Surrogate-model predictions

## monoclinic HfO2 (space group P21/c), Se on O's site next to Zr on Hf's site
estimated HSE06 results
remark: shallow levels aren't counted
(+2/0) charge transition level above the VBM: 1.84 eV

## diamond cubic Si (space group Fd-3m), P on Si's site next to interstitial Fe
estimated HSE06 results
E_bind (p-type limit, EF = Ev, isolated defects minus complex): -0.47 eV